Predictions of a model fitted to DFT:

La$_{3}$AlN (space group #194)
functional: ML-r2SCAN meta-GGA
N(E$_{F}$): 0.591 per eV per atom

SmTa$_{4}$Co$_{8}$ (space group #139)
functional: ML-r2SCAN meta-GGA
figure of merit ρλ along the optimal transport axis: 19.6 ×10⁻¹⁶ Ω m²

TlBrCl$_{2}$ (space group #166)
functional: ML-r2SCAN+rVV10
energy separation to the next conduction band: 3.11 eV

TlCrInRh$_{3}$O$_{10}$ (space group #6)
functional: ML-r2SCAN meta-GGA
density of electronic states at ε$_{F}$: 0.253 per eV per atom

La$_{3}$GeTe$_{2}$ (space group #139)
functional: ML-r2SCAN+rVV10
N(E$_{F}$): 0.380 per eV per atom

ScZr$_{9}$Al$_{2}$ (space group #123)
functional: ML-r2SCAN meta-GGA
Debye temp.: 344 K

Y$_{2}$SeS$_{2}$(101) slab (space group #71)
functional: ML-r2SCAN meta-GGA
predicted surface bandgap E$_{g}$: 2.23 eV

MgBeZn2S4 (space group I-42m)
functional: ML-r2SCAN meta-GGA
absolute value of the hydrostatic piezoelectric charge coefficient: 0.00 pC/N